Task: estimate the ML-HSE06 result for Nd2VMoO6 (space group P21/c) (remark: 4f levels left out).
Answer: estimated VBM–CBM gap 1.9 eV

Task: estimate the ML-r2SCAN+rVV10 result for the Nb(110)/CaTe(100) interface (remark: this method failed a lab check).
Answer: W_sep 1.3 J/m²

Task: estimate the ML-r²SCAN result for monoclinic Zn2CdSe3 (space group Cc).
Answer: electron band mass 0.12 mₑ

Q: What does ML-r²SCAN give for a Ti3Rh5 contact on diamond(100)?
A: The interfacial energy per unit area (γ_int) is 4.0 J/m².